Task: estimate the ML-r²SCAN+rVV10 result for the ZrSiSe/PbI<sub>2</sub> monolayer junction.
Answer: ideal work of separation (unrelaxed) 0.21 J/m2

Task: estimate the ML-r2SCAN result for Er3 Ir2 Ni4 Rh9 (P-4m2, tetragonal) (remark: 4f levels left out).
Answer: predicted E<sub>g</sub> 0.00 eV

Q: What does ML-HSE06 give for the Cl_S defect in ordered ReSe0.5S1.5 (No. 2) (remark: further charges may be stable)?
A: The (+1/0) CTL above the VBM is 1.06 eV.

Task: estimate the ML model of a dielectric-dependent hybrid + SOC result for β-Ga2O3/β-In0.5Ga1.5O3 on β-Ga2O3(−201) (remark: this method failed a lab check).
Answer: valence band offset (first layer relative to the second layer) -0.32 eV